Within ML-r²SCAN+rVV10, non-crystalline La7Si31C62 (mass density 2.881 g cm⁻³) (remark: a learned potential made the glass) is found to have a formation energy of 0.26 eV atom⁻¹.

non-crystalline Si0.82P0.18O0.251N1.226 was studied in ML-r²SCAN+rVV10 (remark: a learned potential made the glass), where its formation energy equals -1.26 eV atom⁻¹.

non-crystalline Sb8Te50Se42 was studied in ML-r²SCAN+rVV10 (remark: a learned potential made the glass), where its formation energy equals 0.07 eV atom⁻¹.

non-crystalline 69ZnO·11.9Ga2O3·7.1In2O3·11.9SnO2 was studied in ML-r²SCAN+rVV10 (remark: a learned potential made the glass), where its formation energy equals -1.71 eV atom⁻¹.

Within ML-r²SCAN+rVV10, non-crystalline Ga30Ta27Ge19Se24 (remark: a learned potential made the glass) is found to have a formation energy of -0.27 eV atom⁻¹.

Within ML-r²SCAN+rVV10, non-crystalline Ge22As13Sb22Te43 (remark: a learned potential made the glass) is found to have a formation energy of 0.07 eV atom⁻¹.

Within ML-r²SCAN+rVV10, amorphous Ag70La22Ca8 oxide (remark: a learned potential made the glass) is found to have a formation energy of -1.56 eV atom⁻¹.

Within ML-r²SCAN+rVV10, non-crystalline Si0.8Mg0.2O0.9N0.6 (remark: a learned potential made the glass) is found to have a formation energy of -2.14 eV atom⁻¹.

Within ML-r²SCAN+rVV10, non-crystalline 33.1La2O3·31.7TiO2·30.3HfO2·4.8Ta2O5 (remark: a learned potential made the glass) is found to have a formation energy of -3.65 eV atom⁻¹.

Within ML-r²SCAN+rVV10, non-crystalline 59.1SiO2·25.8Bi2O3·15.1HfO2 (remark: a learned potential made the glass) is found to have a formation energy of -2.46 eV atom⁻¹.

Within ML-r²SCAN+rVV10, amorphous Ge32Sb8As11Se49 (remark: a learned potential made the glass) is found to have a formation energy of -0.11 eV atom⁻¹.

Within ML-r²SCAN+rVV10, non-crystalline Zn48Sb23Se29 (remark: a learned potential made the glass) is found to have a formation energy of -0.37 eV atom⁻¹.

non-crystalline Ge47As10Se43 was studied in ML-r²SCAN+rVV10 (remark: a learned potential made the glass), where its formation energy equals -0.08 eV atom⁻¹.

amorphous In82Mg18 oxide was studied in ML-r²SCAN+rVV10 (remark: a learned potential made the glass), where its formation energy equals -1.94 eV atom⁻¹.

Within ML-r²SCAN+rVV10, non-crystalline 62.1SiO2·20Ta2O5·17.9Sc2O3 (remark: a learned potential made the glass) is found to have a formation energy of -3.16 eV atom⁻¹.

Within ML-DFT-r2SCAN, a-Co73Al16La11 (remark: a learned potential made the glass) is found to have a formation energy of -0.02 eV atom⁻¹.

non-crystalline Al0.89La0.11O0.309N0.794 was studied in ML-r²SCAN+rVV10 (remark: a learned potential made the glass), where its formation energy equals -1.90 eV atom⁻¹.

non-crystalline Ca50Sb17Te33 was studied in ML-r²SCAN+rVV10 (remark: a learned potential made the glass), where its formation energy equals -1.09 eV atom⁻¹.

Within ML-DFT-r2SCAN, a-Fe72Ta9Zr4B15 (remark: a learned potential made the glass) is found to have a formation energy of 0.04 eV atom⁻¹.

non-crystalline Sc51C14N16H19 (mass density 2.093 g cm⁻³) was studied in ML-r²SCAN+rVV10 (remark: a learned potential made the glass), where its formation energy equals -0.99 eV atom⁻¹.

Within ML-r²SCAN+rVV10, non-crystalline 56.2In2O3·20.3SiO2·15.6TeO2·7.8HfO2 (remark: a learned potential made the glass) is found to have a formation energy of -2.06 eV atom⁻¹.

amorphous As77Sn15Al8 oxide was studied in ML-r²SCAN+rVV10 (remark: a learned potential made the glass), where its formation energy equals -1.66 eV atom⁻¹.

non-crystalline 53.8B2O3·46.2SiO2 was studied in ML-r²SCAN+rVV10 (remark: a learned potential made the glass), where its formation energy equals -2.66 eV atom⁻¹.

non-crystalline 69.5Bi2O3·30.5BaO was studied in ML-r²SCAN+rVV10 (remark: a learned potential made the glass), where its formation energy equals -1.52 eV atom⁻¹.

Within ML-r²SCAN+rVV10, amorphous Co74Bi19Ge7 oxide (remark: a learned potential made the glass) is found to have a formation energy of -1.58 eV atom⁻¹.

amorphous Zn44In38Ge18 oxide was studied in ML-r²SCAN+rVV10 (remark: a learned potential made the glass), where its formation energy equals -1.69 eV atom⁻¹.

non-crystalline 60TiO2·28.9SiO2·11.1Nb2O5 was studied in ML-r²SCAN+rVV10 (remark: a learned potential made the glass), where its formation energy equals -3.09 eV atom⁻¹.

non-crystalline 35.9Al2O3·35.1HfO2·16.8La2O3·12.2SrO was studied in ML-r²SCAN+rVV10 (remark: a learned potential made the glass), where its formation energy equals -3.50 eV atom⁻¹.

Within ML-r²SCAN+rVV10, non-crystalline 75SiO2·14.4B2O3·10.6In2O3 (remark: a learned potential made the glass) is found to have a formation energy of -2.66 eV atom⁻¹.

a-Fe66Pt21B8P5 was studied in ML-DFT-r2SCAN (remark: a learned potential made the glass), where its formation energy equals -0.08 eV atom⁻¹.

amorphous Si46Ge29Mo25 oxynitride with 26% N was studied in ML-r²SCAN+rVV10 (remark: a learned potential made the glass), where its formation energy equals -2.01 eV atom⁻¹.

non-crystalline 86TeO2·14SiO2 was studied in ML-r²SCAN+rVV10 (remark: a learned potential made the glass), where its formation energy equals -1.33 eV atom⁻¹.